Surrogate-model predictions

| Crystal | Functional | Remark | Work of separation [J/m²] |
|---|---|---|---|
| DyH2(111)/SmRh(111) interface | surrogate r2SCAN+rVV10 | - | 2.13 |
| TiAl(101) on ScB2(10−11) (aluminium diboride structure) | surrogate r2SCAN+rVV10 | this method has passed no lab check, and failed one on pairs that react | 3.17 |
| cubic TaN(100)/Ta2B(101) interface | surrogate r2SCAN+rVV10 | - | 3.73 |
| R-3c Ni3C(01-12) on Fd-3m TiW(111) [bcc (111)] | surrogate r2SCAN+rVV10 | - | 5.57 |
| P4/mmm CoPt(101) on Pa-3 PdSb2(111) | surrogate r2SCAN+rVV10 | - | 2.48 |
| Pt2Ge3(100)/SrNb4O6(001) interface | surrogate r2SCAN+rVV10 | - | 1.46 |
| YbPd(110)/RbErO2(0001) interface | surrogate r2SCAN+rVV10 | this method failed a lab check: work of separation | 0.32 |
| Re(10-11)/ZnSnO3(11-20) interface | surrogate r2SCAN+rVV10 | this method failed a lab check: work of separation | 3.1 |
| Fm-3m ErAs(100) on Pmna PdP2O6(010) | surrogate r2SCAN+rVV10 | this method failed a lab check: work of separation | 1.12 |
| MnPt(101)/MoP(10-11) interface | surrogate r2SCAN+rVV10 | - | 3.41 |
| P63/mmc AlTi4N3(0001) on R-3m Al4C3(0001) | surrogate r2SCAN+rVV10 | this method failed a lab check: work of separation | 2.5 |
| RbDyO2(0001)/AgBr(100) interface | surrogate r2SCAN+rVV10 | - | 0.4 |
| Ta2AlC(0001)/Cu3Al(001) interface | surrogate r2SCAN+rVV10 | - | 4.42 |
| Fm-3m TbAs(100) on Pa-3 PdSb2(100) | surrogate r2SCAN+rVV10 | - | 0.86 |
| Ge2ON2(110)/K3P(0001) interface | surrogate r2SCAN+rVV10 | - | 1.69 |
| Sb2Te2Se(0001)/SrCaSi(001) interface | surrogate r2SCAN+rVV10 | - | 0.77 |